crystal & symmetry & case & method & remark & result \\
\hline
gamma-manganese(II) selenide & - & - & ML-r2SCAN & without LO-TO splitting & highest-frequency Γ mode without LO–TO splitting 225 cm^-1 \\
interface of GaSb₀.₇₅As₀.₂₅ with Ge₀.₃₁₂₅Si₀.₆₈₇₅, coherently strained to (001)-oriented Si₀.₇₅Ge₀.₂₅ & - & - & ML-HSE06+SOC & this method failed a lab check & valence band offset Ev(GaAs₀.₂₅Sb₀.₇₅) − Ev(Si₀.₆₈₇₅Ge₀.₃₁₂₅) 1.00 eV \\
amorphous Ta67Si19P14 & - & - & ML-r2SCAN & a learned potential made the glass; the modulus is about 15% above a fully relaxed glass's & modulus of elasticity 202 GPa \\
interface of Zn₀.₃₁₂₅Cd₀.₆₈₇₅Se₀.₈₇₅Te₀.₁₂₅ with Al₀.₃₇₅In₀.₆₂₅As, coherently strained to (001)-oriented InP & - & - & ML-HSE06+SOC & this method failed a lab check & valence band offset Ev(Zn₀.₃₁₂₅Cd₀.₆₈₇₅Se₀.₈₇₅Te₀.₁₂₅) − Ev(In₀.₆₂₅Al₀.₃₇₅As) -0.42 eV \\
Rb2Mn3O4 & Ibam & (130) surface & ML-PBEsol & - & surface formation energy 0.53 J/m2 \\
Li1 Sn2 Te3 & C2/m & neutral Te vacancy, Te-rich & ML-r2SCAN+rVV10 & - & formation energy 1.03 eV \\
In2 Y1 (110) & Fd-3m & - & ML-r2SCAN & - & work function φ 4.04 eV \\
Al₁₉Co₅₇Nb₁₉Ni₅ glass & - & - & ML-r2SCAN & a learned potential made the glass & density 7.76 g/cm3 \\